Estimates, from a fitted model

ML-estimated highest phonon frequency [cm⁻¹]:
Co<sub>1.28</sub>Fe<sub>2.72</sub>N | 631
AlC<sub>2</sub>Cr<sub>2</sub>Zr | 641
Mg<sub>2</sub>PSb<sub>3</sub>Sn<sub>2</sub> (C2, monoclinic) | 330
FeI<sub>6</sub>Pd<sub>2</sub> (Fm-3m, cubic) | 211
BC<sub>2</sub>Tb | 1506
Mg<sub>2</sub>As<sub>1.7</sub>P<sub>0.3</sub>O<sub>7</sub> | 1096
Sr12InPt7 | 155
Ho<sub>0.05</sub>K<sub>0.95</sub> | 141
Pb<sub>0.4</sub>Sn<sub>0.4</sub>In<sub>0.2</sub>Te<sub>0.96</sub>S<sub>0.04</sub> | 62.3
CdFO<sub>3</sub>PbRb | 650
Pt<sub>17</sub>Se<sub>18</sub> | 271
AsBrCd<sub>3</sub>S<sub>4</sub> | 377
K2La2Sn3O10 | 749
Dy<sub>2</sub>Ga<sub>6</sub>Mn (Pbam, orthorhombic) | 256
Cl<sub>8</sub>Cs<sub>6</sub>Mg | 234
K2V4Ge2Se11 | 343
LiAlS2 | 466
Cu<sub>2</sub>Se<sub>4</sub>Si | 428
K<sub>1.95</sub>Li<sub>0.05</sub>O | 279
Gd<sub>5</sub>Mg<sub>4</sub> | 198
Sr2MgTeO6 | 789
C<sub>6</sub>I<sub>4</sub>O<sub>2</sub> | 1817
Hg<sub>0.95</sub>Zn<sub>0.05</sub>Cr<sub>2</sub>Se<sub>4</sub> | 287
TeCd3S3Cl (R3m) | 341